crystal	theory	electron Schottky barrier [eV]
Pd(111) on corundum-structured Al2O3(11−20)	ML-r2SCAN+rVV10 with HSE06 band edges	3.81
CoAl(110) on LaScO3(010)	ML-r2SCAN+rVV10 with HSE06 band edges	2.92
In(101) on rutile-structured GeO2(100)	ML-r2SCAN+rVV10 with HSE06 band edges	-0.34
TiN(001) on ScN(001)	ML-r2SCAN+rVV10 with HSE06 band edges	-0.39